ML estimates (not calculations).

SnPtS4 in P2/m, no. 10
functional: ML-r2SCAN+rVV10 shifted to the HSE06 gap
Δn (long-wavelength limit): 0.34